amorphous B0.9Al0.1O1.5 on monolayer WSe2 by ML-r2SCAN with hybrid band edges (remark: a learned potential made the glass; this method failed a lab check) => CBO (B0.9Al0.1O1.5 relative to WSe2) 2.7 eV
tetragonal NbY3Zn2 [P4/mmm, No. 123] by ML-r2SCAN => ωp 3.4 eV
Mo2B on top of SiGe(100) by ML-r2SCAN => interfacial energy per unit area (γ_int) 1.4 J/m2
monoclinic Bi2O2Se [C2/c, No. 15], F dopant on a Se site (F_Se) by ML-HSE06 (remark: further charges may be stable) => (0/+) defect level above the top of the valence band 1.6 eV
orthorhombic Ga2HfO5 [Pnnm, No. 58], (010)-oriented surface, from the bulk band edges by ML-r2SCAN => VBM depth below vacuum 8.3 eV
triclinic CsSe4S5 [P-1, No. 2] by ML-HSE06 => estimated E_gap 1.8 eV
triclinic Rb2BiNbO6 [P1, No. 1] by ML-r2SCAN (remark: without LO-TO splitting) => top zone-centre optical mode 777 1/cm
cubic CaS(100)/cubic BP(100) stack by ML-r2SCAN+rVV10 (remark: this method failed a lab check) => work of separation W_sep 0.9 J/m2
monoclinic (I2)(AsF6) [C2/m, No. 12] by ML-r2SCAN+rVV10 => estimated E_gap 0.4 eV
amorphous silicon scandium yttrium oxide (Si0.47Sc0.31Y0.22O1.735) by ML-r2SCAN (remark: a learned potential made the glass) => formation energy per atom -3.3 eV per atom
tetragonal ordered Ba1.5Sr0.5ScTaO6 [P42/mcm, No. 132] by ML-r2SCAN => formation energy from the elements -3.5 eV per atom
Sc5Si3 on top of InAlP2(110) by ML-r2SCAN with HSE06 band edges (remark: this method failed a lab check) => n-type SBH 0.9 eV
Mn13Al3Ni5Ge6 [R3m] by ML-r2SCAN => B0 108 GPa
tetragonal Rb2BaTa2O7 [I4/mmm, No. 139] by ML-r2SCAN => total (electronic + ionic) dielectric constant 39
tetragonal Ag3NpF8 [I4/mmm, No. 139] by ML-r2SCAN => formation energy from the elements -2.4 eV per atom
β-(AlxGa1−x)2O3 (x = 0.625)/β-(InxGa1−x)2O3 (x = 0.125) heterojunction on β-Ga2O3(001) by an ML model of a dielectric-dependent hybrid + spin-orbit coupling (remark: this method failed a lab check) => conduction band offset ΔEc (positive if lower in β-Al1.25Ga0.75O3) -1.3 eV
amorphous Si15Ge8Te37Sb40 by ML-r2SCAN (remark: a learned potential made the glass) => low-frequency dielectric constant 28
GaSb/AlAs1−xPx (x = 0.25) heterojunction on GaAs(110) by ML-HSE06 + spin-orbit coupling (remark: this method failed a lab check) => conduction band offset ΔEc (positive if lower in GaSb) 0.1 eV
monoclinic F3Ag4Si4 [C2, No. 5], neutral F-site vacancy (V_F), F-rich chemical potentials by ML-r2SCAN => defect formation energy 4.2 eV
tetragonal Zn3BeS4 [I-42m, No. 121], Ni dopant on a Zn site (Ni_Zn) by ML-r2SCAN with HSE06 band edges (remark: further charges may be stable) => (0/+) defect level above the top of the valence band 0.4 eV
monoclinic Cr2FeRh8 [C2/m, No. 12] by ML-r2SCAN => estimated E_gap 0.0 eV
orthorhombic ZnSeWO6 [P21212, No. 18], Se on the W site (Se_W) by ML-r2SCAN+rVV10 with HSE06 band edges (remark: further charges may be stable) => (-/0) defect level above the top of the valence band 2.9 eV
ReO3 on top of Ge(100) by ML-r2SCAN with HSE06 band edges (remark: this method failed a lab check) => n-type SBH 0.5 eV
orthorhombic Sc3RhS6 [F222, No. 22] by ML-r2SCAN => shear modulus μ 37 GPa